Surrogate-model predictions

At the ML-r2SCAN+rVV10 level, B20 PdGa(111)/cubic BAs(111)B (remark: this method failed a lab check: work of separation) shows a work per unit area to separate the interface into two free surfaces of 2.76 J/m2.
At the ML-r2SCAN+rVV10 level, rhombohedral RbSmSe2(10-14)/rhombohedral RbLaO2(0001) shows a work per unit area to separate the interface into two free surfaces of 0.25 J/m2.
According to ML-r2SCAN+rVV10, cubic YPt3(100)/α-V3S(110) has a work per unit area to separate the interface into two free surfaces of 3.81 J/m2.
According to ML-r2SCAN+rVV10, hexagonal Pd2Ge(11-21)/CsCl-type YbIn(110) has a work per unit area to separate the interface into two free surfaces of 2.44 J/m2.
According to ML-r2SCAN+rVV10, cubic Na2Se(110)/orthorhombic Ag2SiO3(001) has a work per unit area to separate the interface into two free surfaces of 1.35 J/m2.
According to ML-r2SCAN+rVV10, tetragonal Nb3Si2(100)/hexagonal Hf2S(10-10) has a work per unit area to separate the interface into two free surfaces of 2.89 J/m2.
According to ML-r2SCAN+rVV10, tetragonal Pt3Ge(101)/rhombohedral AlF3(10-11) (remark: this method failed a lab check: work of separation) has a work per unit area to separate the interface into two free surfaces of 0.39 J/m2.
According to ML-r2SCAN+rVV10, monoclinic CoGe(100)/tetragonal TeO2(100) (remark: this method failed a lab check: work of separation) has a work per unit area to separate the interface into two free surfaces of 1.15 J/m2.
At the ML-r2SCAN+rVV10 level, cubic Nb3Sn(110)/cubic ScPdSb(110) (remark: this method failed a lab check: work of separation) shows a work per unit area to separate the interface into two free surfaces of 3.03 J/m2.
At the ML-r2SCAN+rVV10 level, orthorhombic Pd7Se4(110)/orthorhombic ZrPtGe(001) shows a work per unit area to separate the interface into two free surfaces of 2.76 J/m2.
At the ML-r2SCAN+rVV10 level, hexagonal Pr(0001)/hexagonal Hf5Ge3(10-11) shows a work per unit area to separate the interface into two free surfaces of 2.55 J/m2.
At the ML-r2SCAN+rVV10 level, Na(110)/BaO(110) (rock salt type) (remark: this method failed a lab check: a work of adhesion's change between two substrates) shows a reversible work per unit area to separate the interface into two free surfaces of 0.61 J/m2.
At the ML-r2SCAN+rVV10 level, hexagonal Ru(0001)/α-Cr2O3(0001) (remark: this method failed a lab check: work of separation) shows a work per unit area to separate the interface into two free surfaces of 1.82 J/m2.
At the ML-r2SCAN+rVV10 level, orthorhombic FeB(110)/zinc-blende BeTe(100) (remark: this method failed a lab check: work of separation) shows a work per unit area to separate the interface into two free surfaces of 1.38 J/m2.
At the ML-r2SCAN+rVV10 level, Ag(111) on CaO(001) (rock salt structure) (remark: this method failed a lab check: a work of adhesion's change between two substrates) shows a reversible work per unit area to separate the interface into two free surfaces of 0.73 J/m2.
According to ML-r2SCAN+rVV10, P63/mmc Nb2GaC(10-10) on I41/amd ScVO4(100) (remark: this method failed a lab check: work of separation) has a work per unit area to separate the interface into two free surfaces of 0.8 J/m2.
According to ML-r2SCAN+rVV10, cubic GaN(100)/cubic BP(100) has a work per unit area to separate the interface into two free surfaces of 5.68 J/m2.
According to ML-r2SCAN+rVV10, tetragonal CuAu(001)/cubic V3Sn(100) has a work per unit area to separate the interface into two free surfaces of 3.8 J/m2.
At the ML-r2SCAN+rVV10 level, V(110) on MgCO3(10−14) (calcite structure) (remark: this method failed a lab check: a work of adhesion's change between two substrates) shows a reversible work per unit area to separate the interface into two free surfaces of 0.86 J/m2.
According to ML-r2SCAN+rVV10, cubic RuAl(110)/β-PbF2(110) (remark: this method failed a lab check: work of separation) has a work per unit area to separate the interface into two free surfaces of 1.02 J/m2.
At the ML-r2SCAN+rVV10 level, Fm-3m PrH2(110) on Pnma Ir2Si(001) shows a work per unit area to separate the interface into two free surfaces of 3.2 J/m2.
According to ML-r2SCAN+rVV10, monoclinic YTaO4(010)/zircon-type HfSiO4(110) has a work per unit area to separate the interface into two free surfaces of 1.41 J/m2.
According to ML-r2SCAN+rVV10, L12 ThRh3(111)/loellingite FeAs2(001) (remark: this method failed a lab check: work of separation) has a work per unit area to separate the interface into two free surfaces of 3.57 J/m2.
At the ML-r2SCAN+rVV10 level, fluorite-type PtIn2(111)/hexagonal WSe2(0001) (remark: this method failed a lab check: work of separation) shows a work per unit area to separate the interface into two free surfaces of 0.46 J/m2.